Machine-learning estimates, not calculations

{"compound": "P63/mmc Mg(10-10) on Im-3m Ta(100)", "method": "ML-estimated r²SCAN+rVV10", "work of separation [J/m²]": 2.48}